Estimated by a model fitted to DFT

surrogate HSE predicts that a Be–Na defect pair (Be_Zr–Na_i) in m-zirconium oxide has a complex binding energy (neutral pair from neutral constituents, > 0 is attractive) of 4.98 eV.

ML-HSE gives Nb on Hf's site next to interstitial F in monoclinic HfO2 in P21/c a complex binding energy ((Nb_Hf-F_i)^{2-} formed from Nb_Hf^{-} + F_i^{-}, > 0 is attractive) of -0.03 eV.

ML-HSE predicts that a F–Sn defect pair (F_O–Sn_Al) in α-aluminium oxide in R-3c, rhombohedral has a complex binding energy ((F_O-Sn_Al)^{2+} formed from F_O^{+} + Sn_Al^{+}, > 0 is attractive) of -0.59 eV.

surrogate HSE predicts that a Be–P defect pair (Be_Zn–P_In) in InGaZnO4 (indium gallium zinc oxide) in P2/m, monoclinic (atomically ordered alloy) has a complex binding energy (Fermi energy at the conduction band edge, > 0 is attractive) of 0.19 eV.